Machine-learning estimates, not calculations

[ML-predicted r²SCAN+rVV10] Im-3m Fe(110) on P-3m1 BaMg2Sb2(0001) (remark: this method failed a lab check: work of separation): work of separation (WoS) = 1.83 J/m2
[ML-predicted r²SCAN+rVV10] Hf3Te2(001) (I4/mmm) on top of YTaO4(001) (P2/c) (remark: this method failed a lab check: work of separation): work of separation (WoS) = 0.53 J/m2
[ML-predicted r²SCAN+rVV10] Sm(0001) (P6_3/mmc) on top of Cu3Au(100) (Pm-3m): work of separation (WoS) = 2.99 J/m2
[ML-predicted r²SCAN+rVV10] Nb2Se(001) (C2/m) on top of BiOI(001) (P4/nmm) (remark: this method failed a lab check: work of separation): work of separation (WoS) = 0.49 J/m2
[ML-predicted r²SCAN+rVV10] Pd4S(100) (P-42_1c) on top of Yb(100) (Fm-3m): work of separation (WoS) = 3.27 J/m2
[ML-predicted r²SCAN+rVV10] Ti3Al(0001) (P6_3/mmc) on top of Sn(100) (I4_1/amd): work of separation (WoS) = 2.75 J/m2
[ML-predicted r²SCAN+rVV10] Pm-3m TbMg(110) on Im-3m Ta(100): work of separation (WoS) = 2.62 J/m2
[ML-predicted r²SCAN+rVV10] Co(10-11) (P6_3/mmc) on top of TiSi2(021) (Cmcm): work of separation (WoS) = 3.63 J/m2
[ML-predicted r²SCAN+rVV10] Pd(001)–B-ended MgB2(10−14) (aluminium diboride structure) interface (remark: this method has passed no lab check, and failed one on pairs that react): interfacial cleavage energy = 3.96 J/m2
[ML-predicted r²SCAN+rVV10] P-6m2 ZrTe(10-11) on Pbcn W2C(111): work of separation (WoS) = 3.28 J/m2
[ML-predicted r²SCAN+rVV10] Pnma IrSi(011) on Fm-3m LaSe(100): work of separation (WoS) = 2.05 J/m2
[ML-predicted r²SCAN+rVV10] K2Te(111) (Fm-3m) on top of MgB9N(0001) (R-3m): work of separation (WoS) = 0.74 J/m2
[ML-predicted r²SCAN+rVV10] WSi2(110) (I4/mmm) on top of MoP(10-10) (P-6m2): work of separation (WoS) = 2.52 J/m2
[ML-predicted r²SCAN+rVV10] AgBr(100) (Fm-3m) on top of CuInO2(11-20) (R-3m): work of separation (WoS) = 0.8 J/m2
[ML-predicted r²SCAN+rVV10] Sc2C(0001) (P-3m1) on top of Pd(100) (Fm-3m): work of separation (WoS) = 4.87 J/m2
[ML-predicted r²SCAN+rVV10] Sr(001)–AlF3(11−20) (rhombohedral trifluoride structure) interface (remark: this method failed a lab check: a work of adhesion's change between two substrates): interfacial cleavage energy = 0.62 J/m2